Rough figures, taken from calculations and perturbed at random.

Result for the cubic CsH (100)/tetragonal BaAu2O4 (112) heterointerface, approximate r2SCAN+rVV10 with HSE06 band edges level, CBO (film relative to the substrate): about 0.78 eV.
The approximate r2SCAN+rVV10 with HSE06 band edges prediction for the CBO (film relative to the substrate) of the orthorhombic MgTi2O5 (001)/cubic SrTiO3 (100) heterointerface is 0.57 eV.
Here the CBO (film relative to the substrate) for P63/mmc CuAlO2(11-20) on Pmc21 ScAlN2(100) [wurtzite (11-20)] is given by approximate r2SCAN+rVV10 with HSE06 band edges as about -0.80 eV.
With exchange and correlation described by approximate r2SCAN+rVV10 with HSE06 band edges, the CBO (film relative to the substrate) for the tetragonal Sr4As2O (001)/cubic ZnSe (110) heterointerface is about 0.8 eV.
The CBO (film relative to the substrate) obtained with approximate r2SCAN+rVV10 with HSE06 band edges for C2/m Ga2O3(100) on P42/mnm MnO2(110) is about 2.3 eV.
Within the approximate r2SCAN+rVV10 with HSE06 band edges approximation, the CBO (film relative to the substrate) for Pmmn CrSBr(001) on Fd-3m Ge(110) takes the value -0.3 eV.
For the tetragonal ZrO2 (100)/cubic Dy2O3 (110) heterointerface (remark: 4f levels left out), we find the approximate r2SCAN+rVV10 with HSE06 band edges CBO (film relative to the substrate) to be about -0.2 eV.
The table lists the approximate r2SCAN+rVV10 with HSE06 band edges CBO (film relative to the substrate) for the monoclinic Gd3BiO3 (100)/β-SiB3 (110) heterointerface (remark: 4f levels left out) as 0.05 eV.
In approximate r2SCAN+rVV10 with HSE06 band edges, the CBO (film relative to the substrate) associated with the InSe (0001) [P63/mmc]/cubic Ar (111) heterointerface is -3.9 eV.
When Fm-3m Rb2S(110) on P63/m Sr3GaN3(10-11) is treated with approximate r2SCAN+rVV10 with HSE06 band edges, the CBO (film relative to the substrate) is about 0.15 eV.
When the hexagonal Sr3GaN3 (0001)/hexagonal ZnS (0001)A [4H polytype] heterointerface is treated with approximate r2SCAN+rVV10 with HSE06 band edges, the CBO (film relative to the substrate) is about -2.34 eV.
Approximate r2SCAN+rVV10 with HSE06 band edges puts the CBO (film relative to the substrate) for the antifluorite Mg2Si (111)/rhombohedral InGaZnO4 (11-20) heterointerface at 0.36 eV.
For the CBO (film relative to the substrate) for the tetragonal BaTe2 (101)/orthorhombic PbZrO3 (011) heterointerface, the approximate r2SCAN+rVV10 with HSE06 band edges value is -0.2 eV.
In the case of P63/mmc LiO(11-20) on F-43m TmNiSb(110) (remark: 4f levels left out), the CBO (film relative to the substrate) from approximate r2SCAN+rVV10 with HSE06 band edges is about 0.97 eV.
Entry for R-3 ZnGeO3(0001) on P-3m1 HfS2(0001): approximate r2SCAN+rVV10 with HSE06 band edges CBO (film relative to the substrate) = 2.88 eV.
